Output of a DFT surrogate for possibly hypothetical materials (not calculations)

According to ML-r2SCAN meta-GGA, SnIr₂Pd₂ (space group C2/m) has an unscreened intraband plasma energy of 4.00 eV.

At the ML-r2SCAN meta-GGA level, Ag₄Cu₃La₉ (space group Cm) shows an unscreened intraband plasma energy of 1.72 eV.

At the ML-r2SCAN meta-GGA level, Ti3C2As (space group P63/mmc) shows an unscreened intraband plasma energy of 4.30 eV.

According to ML-r2SCAN meta-GGA, Y2Sc3Zn2 (space group R3m) has an unscreened intraband plasma energy of 1.84 eV.

At the ML-r2SCAN meta-GGA level, FeMnLaGeSi (space group P4/nmm) shows an unscreened intraband plasma energy of 1.53 eV.

According to ML-r2SCAN meta-GGA, Rh₃Pd₆InSc₂ (space group Cccm) has an unscreened intraband plasma energy of 3.68 eV.

At the ML-r2SCAN meta-GGA level, Ba2Pd6SnB (space group R-3m) shows an unscreened intraband plasma energy of 2.94 eV.

At the ML-r2SCAN meta-GGA level, Nb₁₄VGeW₂ (space group R3m) shows an unscreened intraband plasma energy of 3.57 eV.

At the ML-r2SCAN+rVV10 level, Ca2GeSbAsP (space group Pmmn) shows an unscreened intraband plasma energy of 4.24 eV.

According to ML-r2SCAN meta-GGA, Bi₂Rh₃La (space group P6mm) has an unscreened intraband plasma energy of 3.11 eV.

According to ML-r2SCAN meta-GGA, SnPd₂SrSi (space group P4/nmm) has an unscreened intraband plasma energy of 5.11 eV.

At the ML-r2SCAN meta-GGA level, Ni₄Cu₁₄Ca₃Ba₃ (space group I4̄m2) shows an unscreened intraband plasma energy of 2.98 eV.

At the ML-r2SCAN meta-GGA level, In₃RhLa₄ (space group Pmm2) shows an unscreened intraband plasma energy of 2.48 eV.

At the ML-r2SCAN meta-GGA level, ZnPt₃Y₄ (space group Pmmm) shows an unscreened intraband plasma energy of 4.98 eV.

At the ML-r2SCAN+rVV10 level, InNb2 (space group Cmcm) shows an unscreened intraband plasma energy of 3.83 eV.

At the ML-r2SCAN meta-GGA level, NiCo₂Mn (space group P4/mmm) shows an unscreened intraband plasma energy of 5.94 eV.

At the ML-r2SCAN meta-GGA level, Pd₂Zr₃Co (space group P4mm) shows an unscreened intraband plasma energy of 3.89 eV.

At the ML-r2SCAN meta-GGA level, FeCrScP₂ (space group Imma) shows an unscreened intraband plasma energy of 2.15 eV.

According to ML-r2SCAN meta-GGA, Hf₄GeSn₃ (space group P3̄m1) has an unscreened intraband plasma energy of 2.81 eV.

According to ML-r2SCAN meta-GGA, PtMnVTi (space group P4mm) has an unscreened intraband plasma energy of 3.78 eV.

At the ML-r2SCAN meta-GGA level, UIn₃As₂Pd₇Pt₃ (space group R3̄m) shows an unscreened intraband plasma energy of 3.18 eV.

According to ML-r2SCAN meta-GGA, SrYSc2AlZn2Te (space group P-6m2) has an unscreened intraband plasma energy of 2.26 eV.

At the ML-r2SCAN meta-GGA level, CuW₂Sc₄ (space group R3̄m) shows an unscreened intraband plasma energy of 2.98 eV.

According to ML-r2SCAN meta-GGA, Sc2PtIn (space group Fm-3m) has an unscreened intraband plasma energy of 4.81 eV.

According to ML-r2SCAN meta-GGA, VFePd (space group Cmcm) has an unscreened intraband plasma energy of 3.87 eV.

According to ML-r2SCAN meta-GGA, Rh6As2Ni (space group C2/m) has an unscreened intraband plasma energy of 3.30 eV.

At the ML-r2SCAN meta-GGA level, Ni₄Sr₃Ge₄ (space group I4̄3m) shows an unscreened intraband plasma energy of 2.71 eV.

At the ML-r2SCAN meta-GGA level, ReFeCa₂B₈ (space group Pbam) shows an unscreened intraband plasma energy of 1.87 eV.

At the ML-r2SCAN meta-GGA level, Ga₂Ir₂Pt (space group I4/mmm) shows an unscreened intraband plasma energy of 5.91 eV.

According to ML-r2SCAN meta-GGA, AuPdYAs₂ (space group I4̄m2) has an unscreened intraband plasma energy of 3.77 eV.

According to ML-r2SCAN meta-GGA, AlZr₄C₂As (space group P6̄m2) has an unscreened intraband plasma energy of 3.88 eV.

At the ML-r2SCAN+rVV10 level, NiSr (space group R3̄m) shows an unscreened intraband plasma energy of 3.07 eV.